Learned estimates of DFT results for possibly hypothetical materials (not simulated directly)

We ran ML-r2SCAN with HSE06 band edges on a rubidium-on-barium substitution in trigonal SnGaBaH (space group P3m1, #156) (remark: further charges may be stable) and found that its (1-/0) thermodynamic transition level above the valence band edge is 0.01 eV.
We ran ML-r²SCAN on monoclinic MoNb6TiO20 (space group Pm, #6) and found that its formation energy from the elements is -2.80 eV/atom.